Output of a DFT surrogate for real and hypothetical materials (not first-principles results)

Calculations on amorphous Ti60Zn40 oxide with ML-r²SCAN+rVV10 (remark: a learned potential made the glass) yield a Young's modulus of 112 GPa.

Calculations on Al₂O₃-ZnO-Ga₂O₃ glass (33.6 mol% Al₂O₃ and 19.1 mol% Ga₂O₃, balance ZnO) with ML-r²SCAN+rVV10 (remark: a learned potential made the glass) yield a Young's modulus of 115 GPa.

With ML-r²SCAN+rVV10, we obtain for amorphous Al61Ti25Zr14 oxide (remark: a learned potential made the glass) a Young's modulus of 147 GPa.

Calculations on SiO₂-P₂O₅-La₂O₃ glass (17.2 mol% P₂O₅ and 10.2 mol% La₂O₃, balance SiO₂) with ML-r²SCAN+rVV10 (remark: a learned potential made the glass) yield a Young's modulus of 58 GPa.

Calculations on Ag₁₂N₁₂S₇₆ glass with ML-r²SCAN+rVV10 (remark: a learned potential made the glass) yield a Young's modulus of 21.4 GPa.

With ML-r²SCAN+rVV10, we obtain for Ge₀.₂₅S₀.₇₅ glass (remark: a learned potential made the glass) a Young's modulus of 11.7 GPa.

Calculations on Al₀.₅₅Ga₀.₃₈Y₀.₀₇O₁.₅ glass with ML-r²SCAN+rVV10 (remark: a learned potential made the glass) yield a Young's modulus of 135 GPa.

With ML-r²SCAN+rVV10, we obtain for Se₇₃Te₁₀Y₁₇ glass (remark: a learned potential made the glass) a Young's modulus of 22.3 GPa.